These calculated values have been blurred a little, so none is exact

When the Si_Hf-Y_Hf complex in HfO2 (space group Pca21) is calculated with approximate HSE06, the binding energy of the neutral pair is 0.44 eV.